A fitted model's guesses (not first-principles results)

With ML-r²SCAN, we obtain for a CrB/AlAs(110) Schottky contact an interface energy E_int of 2.29 J/m^2.
With ML-r²SCAN, we obtain for an IrGa/AlSb(001) Schottky contact an interface energy E_int of 0.14 J/m^2.
With ML-r²SCAN, we obtain for a Zn₃V/a-ZrO₂ stack (remark: a learned potential made the glass) a work per unit area to separate the interface without relaxation of 1.12 J/m^2.
Calculations on amorphous Ni66Zr34 oxynitride with 42% N with ML-r²SCAN with HSE06's shift (remark: a learned potential made the glass; this method failed a lab check) yield a predicted Tauc band gap of 2.98 eV.